Os(0001)/TiSi-terminated Mn5Si3-type Ti$_5$Si$_3$(10$\bar{1}$1) interface by ML-r2SCAN+rVV10 (remark: this method failed a lab check) → work of separation 4.60 J/m²
Na(110)/lithium metasilicate-type Li$_2$SiO$_3$(100) interface by ML-r2SCAN+rVV10 (remark: this method failed a lab check) → work of separation 0.26 J/m²
Nb(110)/TaN(10$\bar{1}$0) (tungsten carbide type) interface by ML-r2SCAN+rVV10 (remark: this method failed a lab check) → work of separation 3.82 J/m²
Cu(111) on BaWO4(101) (scheelite structure) by ML-r2SCAN+rVV10 (remark: this method failed a lab check) → work of separation 0.48 J/m²
Zn(0001)/Sn-terminated orthorhombic perovskite-type SrSnO$_3$(010) interface by ML-r2SCAN+rVV10 (remark: this method failed a lab check) → work of separation 1.08 J/m²
Os(0001)/anti-rutile-type Ti$_2$N(110) interface by ML-r2SCAN+rVV10 (remark: this method failed a lab check) → work of separation 4.22 J/m²
TiN(001) on Y2SiO5(−111) (X2 oxyorthosilicate structure) by ML-r2SCAN+rVV10 (remark: this method failed a lab check) → work of separation 1.16 J/m²
Fe(110) on Si3N4(10−10) (α-silicon nitride structure) by ML-r2SCAN+rVV10 (remark: this method failed a lab check) → work of separation 2.99 J/m²
Pb(001)/TiO$_2$(101) (rutile type) interface by ML-r2SCAN+rVV10 (remark: this method failed a lab check) → work of separation 0.45 J/m²
Rh(111)/ruthenium diboride-type OsB$_2$(110) interface by ML-r2SCAN+rVV10 (remark: this method failed a lab check) → work of separation 4.60 J/m²
Al$_3$Sc(111)/tungsten carbide-type MoC(10$\bar{1}$1) interface by ML-r2SCAN+rVV10 (remark: this method failed a lab check) → work of separation 3.19 J/m²
Bi(0001) on VC(001) (rock salt structure) by ML-r2SCAN+rVV10 (remark: this method failed a lab check) → work of separation 0.63 J/m²
Pb(111) on PdCoO2(01−11) (delafossite structure) by ML-r2SCAN+rVV10 (remark: this method failed a lab check) → work of separation 1.54 J/m²
Ta(110)/wurtzite-type BeO(10$\bar{1}$0) interface by ML-r2SCAN+rVV10 (remark: this method failed a lab check) → work of separation 1.12 J/m²
Rh(001)/Ru-terminated caesium chloride-type RuSi(111) interface by ML-r2SCAN+rVV10 (remark: this method failed a lab check) → work of separation 4.62 J/m²
Pb(111)/C-terminated tungsten carbide-type MoC(0001) interface by ML-r2SCAN+rVV10 (remark: this method failed a lab check) → work of separation 2.30 J/m²
Ir(001)/δ-MoN-type MoN(0001) interface by ML-r2SCAN+rVV10 (remark: this method failed a lab check) → work of separation 4.10 J/m²
Al$_3$Sc(111)/Al-terminated 211 MAX-type Nb$_2$AlC(0001) interface by ML-r2SCAN+rVV10 (remark: this method failed a lab check) → work of separation 2.63 J/m²
Bi(0001)/scheelite-type LiYF$_4$(101) interface by ML-r2SCAN+rVV10 (remark: this method failed a lab check) → work of separation 0.20 J/m²
Cu$_3$Au(111)/orthorhombic perovskite-type CaSnO$_3$(001) interface by ML-r2SCAN+rVV10 (remark: this method failed a lab check) → work of separation 1.33 J/m²
Ga(010)/tugarinovite-type WO$_2$(111) interface by ML-r2SCAN+rVV10 (remark: this method failed a lab check) → work of separation 1.36 J/m²
K(110)/rock salt-type LiF(110) interface by ML-r2SCAN+rVV10 (remark: this method failed a lab check) → work of separation 0.22 J/m²
Pt$_3$Sn(111)/rock salt-type NbC(110) interface by ML-r2SCAN+rVV10 (remark: this method failed a lab check) → work of separation 3.61 J/m²
Cd(0001)/scheelite-type BaWO$_4$(101) interface by ML-r2SCAN+rVV10 (remark: this method failed a lab check) → work of separation 0.41 J/m²
NiAl(110)/Nb-terminated aluminium diboride-type NbB$_2$(0001) interface by ML-r2SCAN+rVV10 (remark: this method failed a lab check) → work of separation 4.38 J/m²
W(110)/litharge-type PbO(001) interface by ML-r2SCAN+rVV10 (remark: this method failed a lab check) → work of separation 1.06 J/m²
RuAl(110)/zircon-type ZrSiO$_4$(101) interface by ML-r2SCAN+rVV10 (remark: this method failed a lab check) → work of separation 1.40 J/m²
Ir(001) on NbO(110) (niobium monoxide structure) by ML-r2SCAN+rVV10 (remark: this method failed a lab check) → work of separation 4.51 J/m²
Cu(111)/rutile-type RuO$_2$(110) interface by ML-r2SCAN+rVV10 (remark: this method failed a lab check) → work of separation 1.99 J/m²
Ag(001)/scheelite-type LiYF$_4$(101) interface by ML-r2SCAN+rVV10 (remark: this method failed a lab check) → work of separation 0.40 J/m²
Pb(001) on Ti-ended Ti2AlC(0001) (211 MAX structure) by ML-r2SCAN+rVV10 (remark: this method failed a lab check) → work of separation 2.66 J/m²
Pd(001)/β-NaFeO2-type LiGaO$_2$(100) interface by ML-r2SCAN+rVV10 (remark: this method failed a lab check) → work of separation 1.84 J/m²